Machine-learning estimates, not calculations

monoclinic ZrHfO4 in Pc, Fe-Ta pair (Fe_Hf–Ta_Zr), alloy in an ordered configuration
functional: ML-estimated HSE06
remark: shallow levels aren't counted
transition level above valence band (-3/-4): 5.44 eV

3C-SiC in F-43m, F-S pair (F_Si–S_C)
functional: estimated HSE06
remark: shallow levels aren't counted
transition level above valence band (0/-1): 2.18 eV

wurtzite AlN in P63mc, O on N's site next to interstitial vanadium (V, which isn't a vacancy)
functional: surrogate HSE06
remark: shallow levels aren't counted
transition level above valence band (+3/+2): 1.95 eV

hexagonal La2O3, As-Sr pair (As_La–Sr_La)
functional: ML-HSE06
binding energy (positive if they attract) (As_La(+2) + Sr_La(0) → As_La–Sr_La(+2)): 0.55 eV

wurtzite GaN in P63mc, Mn on Ga's site next to Si on N's site
functional: estimated HSE06
remark: shallow levels aren't counted
transition level above valence band (+5/+4): 0.04 eV

wurtzite ZnO in P63mc, P on Zn's site next to S on O's site
functional: surrogate HSE06
remark: shallow levels aren't counted
transition level above valence band (+3/+1): 1.6 eV

monoclinic Ga2O3, Mo-Co pair (Mo_Ga–Co_i)
functional: estimated HSE06
binding energy (positive if they attract) (between neutral defects): 0.12 eV

monoclinic HfO2, As-B pair (As_O–B_Hf)
functional: ML-HSE06
binding energy (positive if they attract) (As_O(+1) + B_Hf(-1) → As_O–B_Hf(0)): 2.74 eV

2H-WS2 in P63/mmc, In on W's site next to Se on S's site
functional: surrogate HSE06
binding energy (positive if they attract) (Fermi level at the conduction band's bottom): -0.08 eV

cubic GaAs, Nb-Cu pair (Nb_Ga–Cu_i)
functional: ML-HSE06
remark: shallow levels aren't counted
transition level above valence band (+3/+2): 0.1 eV

ZrN in Fm-3m, B migration by the interstitial mechanism, rock-salt
functional: ML-estimated r2SCAN
migration barrier: 1.68 eV

tetragonal ZrO2 in P42/nmc, Zr-vacancy-assisted migration of Zr-site Zn, tetragonal, charge state -6
functional: ML-estimated HSE06
migration barrier: 2.6 eV

zinc-blende ZnS, C-vacancy pair (C_Zn–V_S)
functional: estimated HSE06
binding energy (positive if they attract) (C_Zn(+2) + v_S(+2) → C_Zn–v_S(+4)): -0.74 eV

zinc-blende GaP in F-43m, In on Ga's site next to Li on Ga's site
functional: surrogate HSE06
remark: shallow levels aren't counted
transition level above valence band (-1/-2): 0.58 eV

Si-I, F-Mn pair (F_i–Mn_i)
functional: ML-estimated HSE06
binding energy (positive if they attract) (between neutral defects): 1.8 eV

zinc-blende CdTe, As-Sr pair (As_Te–Sr_Cd)
functional: estimated HSE06
binding energy (positive if they attract) (between neutral defects): 0.31 eV